{"formula": "Ag₂HgGeTeS₃", "sg": "Cm", "xc": "ML-HSE06 with spin-orbit coupling where it matters, averaged at 300 K, over all directions", "mean hole mass in HSE06 [mₑ]": 0.7}
{"formula": "Hg3Mo8Se16", "sg": "P-3m1", "case": "neutral Se vacancy, Se-rich", "xc": "ML-r²SCAN+rVV10", "formation energy [eV]": 2.9}